ML estimates for materials that may not exist (not first-principles results).

[ML-r²SCAN+rVV10] Ga6Sn3S13 in P4/mmm: compression modulus = 33.7 GPa
[ML-r²SCAN+rVV10] Sc3TiMnP5 in P-3m1: compression modulus = 107 GPa
[ML-DFT (r2SCAN)] Ca3Lu2CrFe4N10 in Amm2: compression modulus = 131 GPa
[ML-DFT (r2SCAN)] MgMn2Si4O12 in C2: compression modulus = 126 GPa
[ML-DFT (r2SCAN)] Ba5LaPt6 in Cmmm: compression modulus = 54 GPa
[ML-DFT (r2SCAN)] HfCoSi in Pnma: compression modulus = 181 GPa
[ML-DFT (r2SCAN)] AuWS2 in P6_3/mmc: compression modulus = 116 GPa
[ML-DFT (r2SCAN)] Sc2Pd3Ga5 in P-4m2: compression modulus = 116 GPa
[ML-DFT (r2SCAN)] AcFe2Si2 in P4/nmm: compression modulus = 88 GPa
[ML-DFT (r2SCAN)] Mg2MnB2 in C2/m: compression modulus = 87 GPa
[ML-DFT (r2SCAN)] Li7AsTe2 in Imm2: compression modulus = 29.5 GPa
[ML-DFT (r2SCAN)] Sc2CAs in Amm2: compression modulus = 118 GPa
[ML-DFT (r2SCAN)] LaPtAsO in P4/nmm: compression modulus = 98 GPa
[ML-DFT (PBEsol)] S5I2O18 in C2/c: compression modulus = 16.8 GPa
[ML-DFT (r2SCAN)] Co23Si4Sn4Os in P4/mmm: compression modulus = 195 GPa
[ML-DFT (r2SCAN)] MoThRu2 in I4_1/amd: compression modulus = 185 GPa
[ML-DFT (r2SCAN)] Mo5Ge3 in I4/mcm: compression modulus = 229 GPa
[ML-r²SCAN+rVV10] Ca4Fe2Bi3O12 in P-6: compression modulus = 92 GPa
[ML-DFT (r2SCAN)] ZrAuB in Cmcm: compression modulus = 185 GPa
[ML-DFT (r2SCAN)] Mn2FeGaN in P4/mmm: compression modulus = 131 GPa
[ML-DFT (r2SCAN)] LaAuZn2Al in Imm2: compression modulus = 86 GPa
[ML-DFT (r2SCAN)] Na2BeIr4O8 in R-3m: compression modulus = 149 GPa
[ML-DFT (r2SCAN)] SiZr4Cu in Cmmm: compression modulus = 116 GPa
[ML-r²SCAN+U] Na2VHO2 in C2/m: compression modulus = 82 GPa
[ML-DFT (r2SCAN)] Hf2Au in Fd-3m: compression modulus = 137 GPa
[ML-DFT (PBEsol)] Y3NbTe2Pd36 in C2/m: compression modulus = 173 GPa
[ML-DFT (r2SCAN)] PdWB4 in Pmmn: compression modulus = 282 GPa
[ML-DFT (r2SCAN)] ScNiRhZn in F-43m: compression modulus = 153 GPa
[ML-r²SCAN+rVV10] VGa2PH4O10 in P-1: compression modulus = 88 GPa
[ML-DFT (r2SCAN)] Na2Co3Fe3Se6 in P3: compression modulus = 36.0 GPa
[ML-DFT (r2SCAN)] Sr4ZnIn in P4/mmm: compression modulus = 20.3 GPa
[ML-DFT (r2SCAN)] CoRh2Os4 in C2/m: compression modulus = 333 GPa